Surrogate-model predictions

crystal	case	functional	binding energy for all-neutral constituents [eV]
wurtzite AlN	Hf occupying one Al site and the C_i defect side by side	surrogate HSE06	2.93